# Output of a DFT surrogate for possibly hypothetical materials (not first-principles results)

ML-r2SCAN+rVV10 gives Ca3EuO4 in R-3m a predicted energy gap of 0.0 eV.
ML-PBEsol gives Mg8OsAu8Sn10 in I-4m2 a predicted energy gap of 0.0 eV.
ML-r2SCAN gives ordered LaYCu₂Te₃.₅S₀.₅ in I4₁/a, no. 88 a predicted energy gap of 0.8 eV.
ML-r2SCAN gives Si2Se3S in P21 a predicted energy gap of 2.8 eV.
ML-r2SCAN gives TiMo₆Ge₆ in P6/mmm, no. 191 a predicted energy gap of 0.0 eV.
ML-r2SCAN gives Fe₂Sn₄Pd₃Rh₃ in C2/m, no. 12 a predicted energy gap of 0.0 eV.
ML-r2SCAN predicts that Ag₂Zn₇Pt₂ in C2/m, no. 12 has a predicted energy gap of 0.0 eV.
ML-r2SCAN+rVV10 gives TlBi₃Se₂I₆ in P4/mmm, no. 123 a predicted energy gap of 1.2 eV.
ML-r2SCAN gives Y₂MgO₄ in C2/m, no. 12 a predicted energy gap of 4.2 eV.
ML-r2SCAN predicts that phenakite-type LiGaSiO₄ has a predicted energy gap of 4.9 eV.
ML-r2SCAN gives LiLaCo2Ni2N4 in P4/mmm a predicted energy gap of 0.0 eV.
ML-r2SCAN predicts that AlGaSn₃Pd₃ in R3m, no. 160 has a predicted energy gap of 0.0 eV.